Learned estimates of DFT results:

ML-r²SCAN+rVV10 predicts that Cs3PaSn2S6 (space group C2/m) (remark: without LO-TO splitting) has a top optical phonon of 302 cm⁻¹.
ML-DFT-r2SCAN gives DyAl7N8 (space group P1) (remark: without LO-TO splitting) a top optical phonon of 808 cm⁻¹.
ML-DFT-r2SCAN gives SrPa2Se6 (space group Pnma) (remark: without LO-TO splitting) a top optical phonon of 224 cm⁻¹.
ML-DFT-r2SCAN predicts that GaVO3Se (space group P1) (remark: without LO-TO splitting) has a top optical phonon of 860 cm⁻¹.